ML estimates (not simulated directly):

| crystal | space group | method | volume-specific absorption cross-section σ_abs/V of a small sphere in H₂O (400–700 nm) [μm²/μm³] |
|---|---|---|---|
| Ho6FeSe2 | P-62m | ML-r2SCAN+rVV10 | 19.7 |